Estimated by a model fitted to DFT

compound	case	theory	result
m-hafnium oxide	defect pair of an oxygen self-interstitial and chromium at an interstitial site	ML-DFT-HSE06	pairing energy for (Cr_i–O_i)⁻¹ formed from Cr_i⁺¹ + O_i⁻² (positive means attraction) 0.95 eV
3C-silicon carbide	diffusion of silicon-site bismuth via silicon vacancies, +3 charge state	estimated DFT-r2SCAN	migration barrier 6.88 eV